Estimates from a network trained on simulations

At the ML-r²SCAN with HSE06 band edges level, TiSb2/Si(111) (remark: this method failed a lab check) shows an electron barrier of 0.42 eV.
According to ML-r²SCAN with HSE06 band edges, Er/β-Ga2O3(100) (remark: this method failed a lab check; 4f levels left out) has an electron barrier of 0.06 eV.
According to ML-r²SCAN with HSE06 band edges, PdTe/CdZnTe2(001) (remark: this method failed a lab check) has an electron barrier of 1.08 eV.
According to ML-r²SCAN with HSE06 band edges, TaPt3 on β-Ga2O3(001) (remark: this method failed a lab check) has an electron barrier of 0.49 eV.
At the ML-r²SCAN with HSE06 band edges level, ZrZn2/diamond(111) (remark: this method failed a lab check) shows an electron barrier of 4.02 eV.
According to ML-r²SCAN with HSE06 band edges, VIr3/3C-SiC(100) (remark: this method failed a lab check) has an electron barrier of 0.76 eV.
At the ML-r²SCAN with HSE06 band edges level, ScCo/4H-SiC(000-1) (remark: this method failed a lab check) shows an electron barrier of 1.64 eV.
At the ML-r²SCAN with HSE06 band edges level, ZrGa2/ZnO(10-10) (remark: this method failed a lab check) shows an electron barrier of -0.37 eV.